Estimated by a model fitted to DFT

wurtzite aluminum nitride (space group P6$_{3}$mc, no. 186), migration of the argon interstitial, q=0 by estimated hybrid DFT (HSE06) => migration barrier 1.02 eV